Output of a DFT surrogate for materials that may not exist

When the In0.3125Ga0.6875As0.4375P0.5625/AlAs0.625P0.375 heterojunction, (001) orientation, at the in-plane lattice constant of GaP is calculated with ML-HSE06 with spin–orbit coupling (remark: this method failed a lab check), the hole barrier from the first layer into the second is 0.6 eV.

We ran ML-HSE06 with spin–orbit coupling on the In0.9375Al0.0625As/Al0.625Ga0.375Sb heterojunction, (001) orientation, at the in-plane lattice constant of InP0.75Sb0.25 (remark: this method failed a lab check) and found that its hole barrier from the first layer into the second is -0.5 eV.

We ran ML-HSE06 with spin–orbit coupling on the In0.25Al0.125Ga0.625As/In0.4375Al0.5625As heterojunction, (001) orientation, at the in-plane lattice constant of GaAs0.4375Sb0.5625 (remark: this method failed a lab check) and found that its hole barrier from the first layer into the second is 0.3 eV.

When the Si0.34375Ge0.65625/CdS heterojunction, (001) orientation, at the in-plane lattice constant of Ge is calculated with ML-HSE06 with spin–orbit coupling (remark: this method failed a lab check), the hole barrier from the first layer into the second is 1.7 eV.

When Hg0.4375Cd0.5625S0.375Se0.625/In0.5Ga0.5As on GaSb(001) is calculated with ML-HSE06 with spin–orbit coupling (remark: this method failed a lab check), the hole barrier from the first layer into the second is -0.7 eV.

We ran ML-HSE06 with spin–orbit coupling on the GaAs0.0625Sb0.9375/In0.875Al0.0625Ga0.0625P heterojunction, (110) orientation, at the in-plane lattice constant of GaAs0.3125Sb0.6875 (remark: this method failed a lab check) and found that its hole barrier from the first layer into the second is 1.1 eV.

When GaN/In0.1875Al0.1875Ga0.625N on GaN(0001) is calculated with ML-HSE06 with spin–orbit coupling (remark: this method failed a lab check), the hole barrier from the first layer into the second is -0.1 eV.

We ran ML-HSE06 with spin–orbit coupling on the Zn0.4375Cd0.375Mg0.1875S0.1875Te0.8125/In0.1875Ga0.8125Sb heterojunction, (110) orientation, at the in-plane lattice constant of InP (remark: this method failed a lab check) and found that its hole barrier from the first layer into the second is -1.1 eV.

We ran ML-HSE06 with spin–orbit coupling on the InAs/GaAs0.625P0.375 heterojunction, (110) orientation, at the in-plane lattice constant of GaP (remark: this method failed a lab check) and found that its hole barrier from the first layer into the second is 0.7 eV.

When the In0.0625Al0.0625Ga0.875Sb/AlSb heterojunction, (001) orientation, at the in-plane lattice constant of In0.125Al0.875Sb is calculated with ML-HSE06 with spin–orbit coupling (remark: this method failed a lab check), the hole barrier from the first layer into the second is 0.5 eV.

When the In0.625Al0.375As/In0.6875Al0.125Ga0.1875As heterojunction, (001) orientation, at the in-plane lattice constant of InP is calculated with ML-HSE06 with spin–orbit coupling (remark: this method failed a lab check), the hole barrier from the first layer into the second is -0.1 eV.

We ran ML-HSE06 with spin–orbit coupling on the InP/Hg0.3125Zn0.5Mg0.1875S0.5625Te0.4375 heterojunction, (001) orientation, at the in-plane lattice constant of InP (remark: this method failed a lab check) and found that its hole barrier from the first layer into the second is -0.1 eV.

We ran ML-HSE06 with spin–orbit coupling on the Al0.75Ga0.25As/AlAs0.375P0.625 heterojunction, (110) orientation, at the in-plane lattice constant of GaAs (remark: this method failed a lab check) and found that its hole barrier from the first layer into the second is 0.4 eV.

We ran ML-HSE06 with spin–orbit coupling on the Hg0.3125Mg0.6875Se/In0.5625Ga0.4375As0.125P0.25Sb0.625 heterojunction, (001) orientation, at the in-plane lattice constant of InP (remark: this method failed a lab check) and found that its hole barrier from the first layer into the second is -1.6 eV.

We ran ML-HSE06 with spin–orbit coupling on the GaAs0.0625Sb0.9375/InAs0.8125P0.1875 heterojunction, (110) orientation, at the in-plane lattice constant of InP (remark: this method failed a lab check) and found that its hole barrier from the first layer into the second is 0.7 eV.

We ran ML-HSE06 with spin–orbit coupling on the Hg0.625Cd0.375Te/Hg0.3125Cd0.625Mg0.0625Te heterojunction, (001) orientation, at the in-plane lattice constant of Hg0.625Zn0.375Te (remark: this method failed a lab check) and found that its hole barrier from the first layer into the second is 0.2 eV.

When the In0.5Al0.5As0.3125P0.6875/In0.0625Al0.375Ga0.5625As0.1875P0.8125 heterojunction, (110) orientation, at the in-plane lattice constant of GaAs is calculated with ML-HSE06 with spin–orbit coupling (remark: this method failed a lab check), the hole barrier from the first layer into the second is 0.0 eV.

When Cd0.0625Mg0.9375Te/CdSe0.25Te0.75 on CdTe(001) is calculated with ML-HSE06 with spin–orbit coupling (remark: this method failed a lab check), the hole barrier from the first layer into the second is -0.5 eV.

We ran ML-HSE06 with spin–orbit coupling on the Zn0.3125Mg0.6875Te/MgTe heterojunction, (001) orientation, at the in-plane lattice constant of Zn0.75Cd0.25Te (remark: this method failed a lab check) and found that its hole barrier from the first layer into the second is 0.2 eV.

When the In0.3125Al0.5Ga0.1875As0.1875P0.8125/AlAs0.5625P0.4375 heterojunction, (110) orientation, at the in-plane lattice constant of GaAs is calculated with ML-HSE06 with spin–orbit coupling (remark: this method failed a lab check), the hole barrier from the first layer into the second is 0.1 eV.

When the GaAs0.1875P0.8125/Al0.6875Ga0.3125As0.375P0.625 heterojunction, (001) orientation, at the in-plane lattice constant of In0.0625Al0.9375P is calculated with ML-HSE06 with spin–orbit coupling (remark: this method failed a lab check), the hole barrier from the first layer into the second is 0.3 eV.

When the CdSe/Cd0.5625Mg0.4375Te heterojunction, (001) orientation, at the in-plane lattice constant of CdTe is calculated with ML-HSE06 with spin–orbit coupling (remark: this method failed a lab check), the hole barrier from the first layer into the second is -0.2 eV.

We ran ML-HSE06 with spin–orbit coupling on AlAs0.5625P0.4375/In0.5Ga0.5As on Ge(001) (remark: this method failed a lab check) and found that its hole barrier from the first layer into the second is -0.9 eV.

When the Si0.96875Ge0.03125/AlAs0.9375P0.0625 heterojunction, (001) orientation, at the in-plane lattice constant of GaAs is calculated with ML-HSE06 with spin–orbit coupling (remark: this method failed a lab check), the hole barrier from the first layer into the second is 0.5 eV.

When GaSb/In0.6875Al0.3125P on InP(110) is calculated with ML-HSE06 with spin–orbit coupling (remark: this method failed a lab check), the hole barrier from the first layer into the second is 1.4 eV.

We ran ML-HSE06 with spin–orbit coupling on In0.25Ga0.75As0.4375P0.5625/Si0.6875Ge0.3125 on Si0.25Ge0.75(001) (remark: this method failed a lab check) and found that its hole barrier from the first layer into the second is -0.2 eV.

We ran ML-HSE06 with spin–orbit coupling on the In0.5Ga0.5As0.0625Sb0.9375/InP heterojunction, (001) orientation, at the in-plane lattice constant of GaSb (remark: this method failed a lab check) and found that its hole barrier from the first layer into the second is 0.9 eV.

When the Hg0.0625Zn0.75Cd0.1875Se/In0.3125Al0.6875As heterojunction, (001) orientation, at the in-plane lattice constant of In0.3125Al0.6875As is calculated with ML-HSE06 with spin–orbit coupling (remark: this method failed a lab check), the hole barrier from the first layer into the second is -0.5 eV.

We ran ML-HSE06 with spin–orbit coupling on the GaAs0.1875Sb0.8125/Al0.5625Ga0.4375Sb heterojunction, (110) orientation, at the in-plane lattice constant of GaSb (remark: this method failed a lab check) and found that its hole barrier from the first layer into the second is 0.2 eV.

When the Ge0.875Sn0.125/In0.0625Al0.5Ga0.4375As heterojunction, (001) orientation, at the in-plane lattice constant of AlAs0.5P0.5 is calculated with ML-HSE06 with spin–orbit coupling (remark: this method failed a lab check), the hole barrier from the first layer into the second is 1.1 eV.

When the GaP0.9375Sb0.0625/Al0.5Ga0.5P heterojunction, (001) orientation, at the in-plane lattice constant of Al0.75Ga0.25P is calculated with ML-HSE06 with spin–orbit coupling (remark: this method failed a lab check), the hole barrier from the first layer into the second is 0.5 eV.

We ran ML-HSE06 with spin–orbit coupling on the In0.9375Ga0.0625As/AlAs heterojunction, (001) orientation, at the in-plane lattice constant of GaAs (remark: this method failed a lab check) and found that its hole barrier from the first layer into the second is 0.9 eV.